Surrogate-model predictions for materials that may not exist (not first-principles results)

| Compound | Space group | Method | Result |
|---|---|---|---|
| rhombohedral DyCu3S3 | R-3 | ML-r2SCAN+rVV10 shifted to the HSE06 gap | refractive index at long wavelengths 2.82 |
| c-BN(110)/cubic Si(110) heterojunction, coincidence cell 3 | - | ML-r2SCAN+rVV10 with HSE06 band edges | conduction offset (film less substrate) 2.18 eV |
| Sr$_3$PbO$_4$ | No. 160 | ML-r2SCAN meta-GGA | vibrational free energy (50 K) 39.5 meV/atom |
| Pr2GaFeTe2O12 | P212121 | ML-r2SCAN+U shifted to the HSE06 gap | birefringence at long wavelengths 0.034 |